Within ML-HSE06 with spin–orbit coupling, the interface of In₀.₆₂₅Al₀.₃₇₅As₀.₅₆₂₅Sb₀.₄₃₇₅ with GaSb (substrate: In₀.₆₂₅Al₀.₃₇₅As(001)) (remark: this method failed a lab check) is found to have a conduction band offset (GaSb relative to In₀.₆₂₅Al₀.₃₇₅As₀.₅₆₂₅Sb₀.₄₃₇₅) of 0.34 eV. Within ML-HSE06 with spin–orbit coupling, the interface of AlGaAs (Al fraction 0.5625) with AlGaP (Al fraction 0.5625) (substrate: GaAs(001)) (remark: this method failed a lab check) is found to have a conduction band offset (Al₀.₅₆₂₅Ga₀.₄₃₇₅P relative to Al₀.₅₆₂₅Ga₀.₄₃₇₅As) of -0.46 eV. the interface of SiGe (Ge fraction 0.71875) with AlP (substrate: GaAs(001)) was studied in ML-HSE06 with spin–orbit coupling (remark: this method failed a lab check), where its conduction band offset (AlP relative to Si₀.₂₈₁₂₅Ge₀.₇₁₈₇₅) equals -0.40 eV. In0.125Al0.6875Ga0.1875As/GaAs on GaAs(001) was studied in ML-HSE06 with spin–orbit coupling (remark: this method failed a lab check), where its conduction band offset (GaAs relative to In₀.₁₂₅Al₀.₆₈₇₅Ga₀.₁₈₇₅As) equals -0.23 eV.